amorphous 50P₂O₅–50Ta₂O₅ (mol%)
functional: ML-DFT-r2SCAN
remark: a learned potential made the glass
εs: 11.2

amorphous Ge₁₉Se₁₆As₈Ta₅₇
functional: ML-DFT-r2SCAN
remark: a learned potential made the glass
εs: 18.6

amorphous Ta38Mg33Co29 oxide
functional: ML-DFT-r2SCAN
remark: a learned potential made the glass
εs: 15.3

amorphous Al69Sc28Zr3 oxide
functional: ML-DFT-r2SCAN
remark: a learned potential made the glass
εs: 11.9

amorphous Pb₁₆Ag₁₈Te₄₅Se₂₁
functional: ML-DFT-r2SCAN
remark: a learned potential made the glass
εs: 33.5

amorphous Sb13As21Ga4Te62
functional: ML-DFT-r2SCAN
remark: a learned potential made the glass
εs: 32.2

amorphous Ge₂₈Te₃₄Se₃₈
functional: ML-DFT-r2SCAN
remark: a learned potential made the glass
εs: 14.3

amorphous Zn67W21Ge12 oxide
functional: ML-DFT-r2SCAN
remark: a learned potential made the glass
εs: 12.4

amorphous Si₀.₆₃B₀.₂₄Y₀.₁₃O₀.₉₄₆N₀.₅₈
functional: ML-DFT-r2SCAN
remark: a learned potential made the glass
εs: 7.08

amorphous 37In₂O₃–32.9ZnO–30.1SnO₂ (mol%)
functional: ML-DFT-r2SCAN
remark: a learned potential made the glass
εs: 15.5

amorphous 74.6ZrO₂–17.3TiO₂–8.1Al₂O₃ (mol%)
functional: ML-DFT-r2SCAN
remark: a learned potential made the glass
εs: 22.1

amorphous La₀.₅₉Al₀.₂₄Si₀.₁₇O₁.₃₃₇N₀.₁₆₅
functional: ML-DFT-r2SCAN
remark: a learned potential made the glass
εs: 18.8